Task: estimate the ML-r²SCAN with HSE06 band edges result for Zn_{Ca} in AlCa3P3 (Pnma, no. 62) (at the allowed chemical potentials that minimize its formation energy) (remark: further charges may be stable).
Answer: formation energy with Fermi level in mid gap 1.1 eV